Surrogate-model predictions for possibly hypothetical materials (not first-principles results):

[ML-SCAN] Zn₂SiPdPt₇ in Fdd2, no. 43: ΔEf = -0.44 eV per atom
[ML-r2SCAN with HSE06's shift] amorphous 68.1La₂O₃-31.9MgO (mol%) (remark: a learned potential made the glass; this method failed a lab check): predicted Tauc gap = 4.89 eV
[ML-hybrid DFT (HSE06)] C₂₈H₁₈N₄O₄S₄(010) surface in P1̄, no. 2, from the bulk band edges: IP = 5.30 eV
[ML-r2SCAN+rVV10] rhombohedral RbTmS₂(101̄1) with an orthorhombic SrNbO₃(010) overlayer (remark: this method failed a lab check): work of separation W_sep = 0.81 J/m²
[ML-r2SCAN+rVV10] amorphous 52.7Ta₂O₅-47.3GeO₂ (mol%) (remark: a learned potential made the glass): Young's modulus = 82 GPa
[ML-DFT (r2SCAN)] Pd₃Rh/a-ZrO₂ stack (remark: a learned potential made the glass; this method failed a lab check): effective gate work function φm,eff = 4.86 eV
[ML-DFT (r2SCAN)] amorphous SiO2/HfO2 with an oxide layer of Gd (remark: a learned potential made the glass; this method failed a lab check; the HfO2 is largely crystalline): Vth change = -0.446 V
[ML-DFT (r2SCAN)] amorphous 55SiO₂-27ZnO-18ZrO₂ (mol%) (remark: a learned potential made the glass): total dielectric constant (electronic + ionic) = 8.1
[ML-r2SCAN+U] LaCrO3 in Pnma (remark: without LO-TO splitting): ω_max(Γ) = 716 cm⁻¹
[ML-hybrid DFT (HSE06)] double perovskite WMgCa₂O₆, Ti replacing Mg (remark: further charges may be stable): ε(+1/0) − Ev = 4.39 eV
[ML-r2SCAN+rVV10 with HSE06 band edges] Fm-3m Pd(111) on Cmcm CaPtO3(110) (remark: this method failed a lab check): n-SBH = 2.15 eV
[ML-DFT (r2SCAN)] Ni₂MnSc in P4/mmm, no. 123: ΔEf = -0.32 eV per atom
[ML-r2SCAN+rVV10] C30H10O2B10S12 in P-1, (001) surface: IP = 4.72 eV
[ML-r2SCAN with HSE06 band edges] Al₂BaGe₂O₈ in C2/c, no. 15, Sb replacing Ge, at the allowed chemical potentials that minimize its formation energy (remark: further charges may be stable): formation energy (EF = Eg/2) = 0.91 eV
[ML-r2SCAN+rVV10] YSbS3 in R3m, neutral Sb vacancy, Sb-rich: E_form = 2.00 eV
[an ML model of a learned potential] amorphous Sb18Ga11Se71: dens. = 4.88 g/cm³
[ML-DFT (r2SCAN)] largely disordered TcZr/a-Al₂O₃ stack, with 7 interfacial O atoms per nm² (remark: a learned potential made the glass; this method failed a lab check): effective gate work function φm,eff = 3.80 eV
[ML-hybrid DFT (HSE06)] RuSiO₆ in I4₁md, no. 109 (remark: without LO-TO splitting): ω_max(Γ) = 1155 cm⁻¹
[ML-DFT (r2SCAN)] V5Si6As4 in Cmm2 (remark: without LO-TO splitting): ω_max(Γ) = 446 cm⁻¹
[ML-DFT (r2SCAN)] ZrAg₁₁Sb₅ in Cm, no. 8 (remark: without LO-TO splitting): ω_max(Γ) = 187 cm⁻¹
[ML-DFT (r2SCAN)] RuNiSrO₅(010) surface in P2₁/c, no. 14: IP = 4.80 eV
[ML-r2SCAN with HSE06 band edges] Nb₃Ga/ZnO(101̄0) (remark: this method failed a lab check): n-SBH = -0.10 eV
[ML-HSE06 + spin-orbit coupling] MgS0.75Te0.25/Al0.625Ga0.375As0.375Sb0.625 on InP(001) (remark: this method failed a lab check): VBO (MgS₀.₇₅Te₀.₂₅ relative to Al₀.₆₂₅Ga₀.₃₇₅As₀.₃₇₅Sb₀.₆₂₅) = -1.70 eV
[ML-r2SCAN with HSE06 band edges] ScNiSi/InAlP₂(001) (remark: this method failed a lab check): n-SBH = 0.95 eV